## nickel (001) deposited on Si-terminated titanium silicon carbide (0001) (312 MAX structure)
ML-r2SCAN+rVV10 results
remark: this method failed a lab check
interface separation energy: 4.77 J/m^2

## cadmium diphosphide (100) [Pna2₁] deposited on strontium cyanamide (011̄2) [R3̄m]
ML-r2SCAN+rVV10 with HSE06 band edges results
valence band offset ΔEv (positive if lower in SrCN₂): 1.36 eV

## (0001) trigonal ordered MoSe₁.₅S₀.₅ surface [P3m1, trigonal]
ML-r2SCAN+rVV10 results
specific surface energy: 0.19 J/m^2

## C14Cu18F4Cl2N2S2 [P-1]
ML-HSE06 results
predicted band-gap energy: 0.09 eV

## V₂SiTe₄ in bilayer form
ML-r2SCAN+rVV10 results
remark: this method failed a lab check
separation energy per unit area: 0.312 J/m^2

## Ca [Im-3m], dilute Y solute
ML-r²SCAN results
ΔH_sol (elemental solute reference): 0.77 eV

## monoclinic KCa₂W₂ReO₁₂ [C2/c, monoclinic]
ML-HSE06 results
predicted band-gap energy: 4.60 eV

## (010) orthorhombic YTa₂NbO₆ surface [Cmcm, orthorhombic]
ML-PBEsol results
specific surface energy: 1.70 J/m^2